Calculated results with some random noise added

At the approximate HSE06 level, the nearest-neighbour configuration of a single C vacancy and P at a site normally held by Si in 3C-SiC shows a ε(+1/0) − E_V of 1.86 eV.
At the approximate HSE06 level, substitutional C on the O sublattice paired with Zr at a Hf site in polar orthorhombic HfO2 [Pca21] shows a binding energy of the neutral pair of 0.07 eV.